# Estimates from a network trained on simulations for real and hypothetical materials (not simulated directly)

ML-DFT-HSE06 predicts that the (11-20) CH3O3PTi surface (R-3) (from the bulk band edges) has an E_vac − E_VBM of 7.7 eV. ML-r2SCAN+U gives the (100) Lu2NiO4 surface (Fd-3m) (from the bulk band edges) an E_vac − E_VBM of 5.1 eV. ML-r2SCAN+rVV10 gives the (010) C22H12S2 surface (P1) (from the bulk band edges) an E_vac − E_VBM of 4.6 eV. ML-DFT-HSE06 gives the (010) MgSi2O5 surface (Ccc2) (from the bulk band edges) an E_vac − E_VBM of 9.2 eV. ML-DFT-HSE06 gives the (20-1) surface of Ba3Ca2Ge2N6 (C2/c) (from the bulk band edges) an E_vac − E_VBM of 2.6 eV. ML-DFT-r2SCAN gives the (21-34) Ba2SrWO6 surface (R-3) (from the bulk band edges) an E_vac − E_VBM of 5.2 eV. ML-DFT-HSE06 gives the (10-1) Bi2FePuO6 surface (P2_1/c) (from the bulk band edges) an E_vac − E_VBM of 5.1 eV. ML-DFT-r2SCAN predicts that the (010) Sc2GaO4 surface (P2_1/c) (from the bulk band edges) has an E_vac − E_VBM of 5.6 eV. ML-DFT-r2SCAN predicts that the (113) surface of Ba3Sc2O5Se (P4/mmm) (from the bulk band edges) has an E_vac − E_VBM of 3.0 eV. ML-DFT-r2SCAN predicts that the (001) surface of CoSiSe (Pbca) (from the bulk band edges) has an E_vac − E_VBM of 5.4 eV. ML-DFT-r2SCAN predicts that the (011) C6H12N2O5S surface (P-1) (from the bulk band edges) has an E_vac − E_VBM of 6.4 eV. ML-DFT-HSE06 gives the (110) surface of AgF (Fm-3m) (from the bulk band edges) an E_vac − E_VBM of 7.0 eV. ML-DFT-HSE06 gives the (112) NaBr·H2O surface (Pmma) (from the bulk band edges) an E_vac − E_VBM of 7.2 eV. ML-DFT-r2SCAN predicts that the (112) RbLaCu2F8 surface (I422) (from the bulk band edges) has an E_vac − E_VBM of 7.3 eV. ML-DFT-r2SCAN predicts that the (1-10) TlAlSiO4 surface (P1) (from the bulk band edges) has an E_vac − E_VBM of 7.0 eV. ML-DFT-HSE06 gives the (11-1) B2P2H10 surface (P1) (from the bulk band edges) an E_vac − E_VBM of 7.8 eV.